Estimated by a model fitted to DFT

## R32 Ni3Se2(11-20) on P21/m TiS3(001)
ML-estimated r2SCAN+rVV10 results
remark: this method failed a lab check: work of separation
ideal work of separation: 1.8 J m-2

## Pnma SrGd2O4(100) on R-3m Sr2NI(0001)
ML-estimated r2SCAN+rVV10 results
ideal work of separation: 0.2 J m-2

## P6/mmm LaGa2(0001) on Im-3m Li(111)
ML-estimated r2SCAN+rVV10 results
ideal work of separation: 2.2 J m-2

## film of Pd2Si(11-21) on ZrMo2(111)
ML-estimated r2SCAN+rVV10 results
ideal work of separation: 4.4 J m-2

## film of MnSb(10-10) on In(101)
ML-estimated r2SCAN+rVV10 results
ideal work of separation: 1.1 J m-2

## film of CuCrO2(1-102) on Mg2NF(001)
ML-estimated r2SCAN+rVV10 results
ideal work of separation: 1.6 J m-2

## Li(110) on SiO2(101) (α-cristobalite structure)
ML-estimated r2SCAN+rVV10 results
remark: this method failed a lab check: a work of adhesion's change between two substrates
ideal work of separation: 0.4 J m-2

## film of TmIn3(100) on Hf2Si(001)
ML-estimated r2SCAN+rVV10 results
ideal work of separation: 3.1 J m-2

## film of YGe(010) on Sr2NI(0001)
ML-estimated r2SCAN+rVV10 results
remark: this method failed a lab check: work of separation
ideal work of separation: 0.4 J m-2

## film of Pd3Te2(021) on Ta(110)
ML-estimated r2SCAN+rVV10 results
ideal work of separation: 3.8 J m-2

## film of ScB12(110) on Cr(110)
ML-estimated r2SCAN+rVV10 results
ideal work of separation: 5.4 J m-2

## film of Cu3Ge(100) on Hf3AlN(021)
ML-estimated r2SCAN+rVV10 results
ideal work of separation: 3.4 J m-2